Estimated by a model fitted to DFT

| crystal | symmetry | system | theory | remark | result |
|---|---|---|---|---|---|
| sapphire (Al2O3) | - | Sc_Al-Zn_Al pair | ML-estimated HSE06 | shallow levels aren't counted | transition level above valence band (0/-1) 1.1 eV |
| β-Ga2O3 | C2/m | Y_Ga-Ni_i pair | estimated HSE06 | shallow levels aren't counted | ε(+1/0) above the valence band maximum 3.22 eV |
| alpha-quartz SiO2 | P3221 | Ag_Si-Na_i complex | ML-HSE06 | shallow levels aren't counted | +1/0 level relative to the VBM 0.77 eV |
| ZB GaAs | - | As on Ga's site next to Na on Ga's site | ML-estimated HSE06 | shallow levels aren't counted | ε(0/-1) referenced to the valence band edge 1.07 eV |
| monoclinic ZrO2 | P21/c | Hf occupying one Zr site next to the Lu_Zr substitutional defect | ML-predicted HSE06 | shallow levels aren't counted | thermodynamic 0/-1 level above the valence band 0.5 eV |
| HfZrO4 | Pc | C_Hf substitution beside boron replacing a hafnium atom, an ordered alloy | ML-estimated HSE06 | shallow levels aren't counted | ε(-1/-3) above the valence band maximum 4.41 eV |
| sinoite (Si2N2O) | - | Nb_Si-P_N complex | surrogate HSE06 | shallow levels aren't counted | E(+3/+2) − E_VBM 0.09 eV |
| 4H-SiC | - | Be on Si's site next to Pd on C's site | surrogate HSE06 | shallow levels aren't counted | location of ε(+2/+1) above the valence band edge 0.61 eV |
| α-GaN | - | 1NN complex of Ca substituting for Ga with Cr at an interstitial site | ML-predicted HSE06 | shallow levels aren't counted | position of the +2/+1 level above the VBM 1.17 eV |
| rock-salt MgO | - | Ag at a site normally held by Mg and substitutional Li on the Mg site side by side | estimated HSE06 | shallow levels aren't counted | thermodynamic +1/0 level above the valence band 0.17 eV |
| silicon | - | Ge_Si-Mg_Si complex | ML-HSE06 | shallow levels aren't counted | +1/0 thermodynamic level (from VBM) 0.08 eV |
| 2H-WSe2 | P63/mmc | complex of substitutional Ca on the W sublattice and a Mg atom occupying a W site | ML-HSE06 | shallow levels aren't counted | -1/-2 level, VBM-referenced 0.88 eV |
| monoclinic HfO2 | P21/c | 1NN complex of Sn substituting for Hf with the Cr interstitial | ML-predicted HSE06 | shallow levels aren't counted | transition level above valence band (-2/-3) 5.37 eV |
| crystalline InGaZnO4, with Ga and Zn ordered in rows | - | nearest-neighbor pair of lanthanum substituting for indium and barium replacing a gallium atom | ML-estimated HSE06 | shallow levels aren't counted | 0/-1 level, VBM-referenced 1.15 eV |
| hexagonal La2O3 | - | vacancy on the O sublattice with one Ni atom in an interstitial position as its nearest neighbour | surrogate HSE06 | shallow levels aren't counted | +4/+3 charge-state transition energy above the VBM 1.91 eV |
| cubic InP | F-43m | Sc on In's site next to a vacancy of P | ML-HSE06 | shallow levels aren't counted | energy of the +1/-1 transition above the valence band top 1.11 eV |
| bixbyite In2O3 | - | Ga_In-Co_i complex | estimated HSE06 | shallow levels aren't counted | +3/+2 ionization level above the VBM 0.87 eV |
| rutile SnO2 | P42/mnm | complex of Fe in place of one Sn atom and a Ni_i interstitial | surrogate HSE06 | shallow levels aren't counted | transition level above valence band (+2/+1) 1.92 eV |
| zinc-blende ZnTe | - | Si at a site normally held by Zn and an extra Co atom between lattice sites on neighbouring sites | ML-estimated HSE06 | shallow levels aren't counted | (+1/-1) level measured from the valence band maximum 1.85 eV |
| rutile GeO2 | - | complex of Sr substituting for Ge and a N interstitial | ML-predicted HSE06 | shallow levels aren't counted | ε(-2/-3) − E_V 3.65 eV |
| diamond (C) | - | Au on C's site next to Mg on C's site | ML-predicted HSE06 | shallow levels aren't counted | 0/-1 thermodynamic level (from VBM) 2.6 eV |
| wurtzite AlN | - | complex of Zn in place of one Al atom and interstitial Li | ML-estimated HSE06 | shallow levels aren't counted | transition level above valence band (+1/0) 0.29 eV |
| hafnon, HfSiO4 | - | 1NN complex of substitutional N on the O site with the In_Hf substitutional defect | ML-predicted HSE06 | shallow levels aren't counted | transition level for +1/0 relative to the VBM 1.66 eV |